Surrogate-model predictions

Task: estimate the ML-estimated HSE06 result for Al on Hf's site next to a vacancy of Hf in monoclinic HfO2 (P21/c) (remark: shallow levels aren't counted).
Answer: (−3/−5) charge transition level above the VBM 2.46 eV

Task: estimate the estimated HSE06 result for the (Cl_O + Cu_i) complex in theta-alumina (remark: shallow levels aren't counted).
Answer: (+4/+3) charge transition level above the VBM 0.14 eV

Q: What does ML-predicted HSE06 give for In on Zr's site next to Nb on Zr's site in monoclinic ZrO2 (P21/c) (remark: shallow levels aren't counted)?
A: The (−1/−2) charge transition level above the VBM is 4.63 eV.